- Sc2MnRu5B2 (P4/mbm): ML-r2SCAN, quasi-harmonic to first order mean linear thermal expansion coefficient at 300 K from r2SCAN 8.0 ×10⁻⁶ K⁻¹
- Re9Co7 (Pm-3m): ML-r2SCAN, quasi-harmonic to first order mean linear thermal expansion coefficient at 300 K from r2SCAN 6.5 ×10⁻⁶ K⁻¹
- Al4SbAs3 (R3): ML-r²SCAN direction-averaged coefficient of linear thermal expansion (CLTE) at 300 K 4.8 ×10⁻⁶ K⁻¹
- HfAuGe (P63mc): ML-r2SCAN, quasi-harmonic to first order mean linear thermal expansion coefficient at 300 K from r2SCAN 12.0 ×10⁻⁶ K⁻¹